These calculated values have been blurred a little, so none is exact.

For tungsten diselenide/ZrSeS bilayer, the electron barrier from the lower sheet into the upper at the approximate r2SCAN+rVV10 with HSE06 band edges level of theory is 1.11 eV.
At the approximate HSE06 level, the segregation energy (from the interior of Si) for C in place of Ge or Si at the interface of Si0.75Ge0.25 on Si(001) (1.69×10¹⁴ per cm²) (remark: the alloy is an ordered stand-in) is -0.05 eV.
Turning to amorphous zirconia covered by crystalline Ti3AlN4 (remark: a learned potential made the glass), the approximate r2SCAN unrelaxed work of separation amounts to about 2.40 J/m².
For the boron dopant replacing germanium at site 3 of atomic plane 4 (coordinated by 3 Ge and 1 Si) at the interface between Si0.5Ge0.5 and amorphous Ti0.50(Si,Ge)0.50, sample 3, the approximate r2SCAN (VASP, unrelaxed, k points: 2) segregation energy from the bulk is -0.1 eV.
Going by approximate r2SCAN, the unrelaxed work of separation for amorphous alumina covered by Mo3Ga (remark: a learned potential made the glass) should be 1.50 J/m².
With exchange and correlation described by approximate HSE06, the segregation energy (from the interior of Si0.75Ge0.25) for Al substituting for Ge or Si at the Si/Si0.75Ge0.25(001) interface (1.66·10¹⁴ at./cm²) (remark: the alloy is an ordered stand-in) is about -0.05 eV.
Using approximate r2SCAN+rVV10 with HSE06 band edges, we find that the hole barrier from the lower sheet into the upper for WSi2N4/phosphorene bilayer (remark: this method failed a lab check: barrier for holes) is 0.5 eV.
Checked the approximate PBE0 binding energy (positive if they attract) (Al_Zn(+1) + N_O(+4) → Al_Zn–N_O(+5)) for the N_{O}–Al_{Zn} center in monoclinic InGaZnO4 (indium gallium zinc oxide) (P2/m, ordered alloy phase) (remark: Al_Zn–N_O(+5) has rearranged away from the named sites; Al_Zn–N_O(+5) may not be converged; the host may rearrange around Al_Zn–N_O(+5); N_O(+4) may not be converged) and got -2.07 eV.
Our approximate LDA (Quantum ESPRESSO, on a learned potential's structure, mesh ang: 40) estimate of the segregation energy per defect for a (11-22) grain boundary in Ru with C in hole 1 is -0.97 eV.
The approximate HSE06 + SOC result for the electron barrier from the first layer into the second of In0.375Ga0.625As0.3125Sb0.6875/In0.1875Al0.125Ga0.6875Sb on GaSb(110) is about 0.22 eV.
Within approximate HSE06 + SOC, the shift of the electron barrier for Sb for Si in plane 4 (site 3, with 4 Si as neighbours) at a contact of amorphous Ni0.50Si0.50 on Si, sample 4 comes to -1.27 eV.
For interstitial Mo (Mo_{i}) diffusion in orthorhombic YF3 (doubly positive, unpaired electrons: 2), the migration barrier (along [0 1 0]) expected from approximate HSE06 is 1.67 eV.
The table lists the approximate r2SCAN energy relative to the main interface site (in place of Si, in the interior of Si) for the Ge/Si(001) heterostructure with an interfacial Ge or Si atom replaced by Ga (1.69·10¹⁴ at./cm²) as about 0.6 eV.
Entry for the Lu_{Hf}–F_{O} center in monoclinic HfO2: approximate r2SCAN lowest energy found relative to the nearest pair (charge 0, 4.98 Å apart) = 0.45 eV.
Evaluating the segregation energy per defect for a Σ17(410) grain boundary in Cu with C in hole 1 and C in hole 2 and C in hole 3 and C for its roomy atom with approximate r2SCAN gives about -1.1 eV.
Note on interstitial Fe (Fe_{i}) diffusion in wurtzite ZnO (doubly positive, unpaired electrons: 4): upper bound on the migration barrier (in all three dimensions) with approximate r2SCAN is about 0.5 eV.
Within approximate PBE0, the transition level above valence band (+1/0) for Al on Ge's site next to F on O's site in alpha-quartz GeO2 (P3121) comes to 1.1 eV.
Q: What is the approximate r2SCAN binding energy (positive if they attract) (Ge_Si(0) + Si_N(+1) → Ge_Si–Si_N(+1)) for the Si_{N}–Ge_{Si} center in beta-Si3N4 (P6_3/m) (remark: Ge_Si–Si_N(+1) can rearrange into a lower defect; the host may rearrange around Ge_Si–Si_N(+1); Ge_Si–Si_N can rearrange into a lower defect)? A: 1.49 eV.
